At the ML-r2SCAN meta-GGA level, P in Ni at 550 K shows a Gibbs energy of GB segregation of -1.1 eV.
At the ML-r2SCAN with HSE06 band edges level, a Ge-for-Sb substitution (Ge_Sb) in PtSbSc (F-43m, no. 216) (remark: further charges may be stable) shows a (-/0) level relative to the valence band maximum of 0.0 eV.